Estimates from a network trained on simulations for known or invented materials:

The (10-12) surface plane of hexagonal Hf5Rh3 [P6_3/mcm, No. 193] was studied in an ML model of the study of adsorption in HSE06 (starting from r2SCAN's structures), where its HSE06 adsorption energy of H equals -1.12 eV.
Within ML-r2SCAN, the (10-11) surface plane of trigonal BaGa4O7 [P312, No. 149] is found to have an adsorption energy E_ads of S at the r2SCAN level of 0.12 eV.
Within ML-RPBE, the (0001) surface of OsSc2 [P63/mmc] is found to have a RPBE adsorption energy of CO of -2.10 eV.
The (10-11) surface of MgTi2N3 [P63/mcm] was studied in ML-RPBE, where its hydrogen adsorption energy calculated with the RPBE functional equals -0.87 eV.
The (115) surface of Pt15AlSi4 [P4/mmm] was studied in ML-RPBE, where its hydrogen adsorption energy calculated with the RPBE functional equals -0.50 eV.
The (112) surface plane of tetragonal NbNiSi4 [I4_1/amd, No. 141] was studied in ML-RPBE, where its sulfur adsorption energy calculated with the RPBE functional equals -1.13 eV.
The (111) surface of V3Fe4Si2GeRu2 [P1] was studied in ML-RPBE, where its hydrogen adsorption energy calculated with the RPBE functional equals -0.75 eV.
Within ML-RPBE, the (112) surface plane of tetragonal Co3Ir [I4/mmm, No. 139] is found to have a RPBE adsorption energy of OH of 0.04 eV.